Machine-learning estimates, not calculations

## polar orthorhombic HfO2, As in place of one O atom next to the O vacancy
ML-predicted HSE06 results
energy gain upon As_O(-1) + v_O(+2) → As_O–v_O(+1): 1.74 eV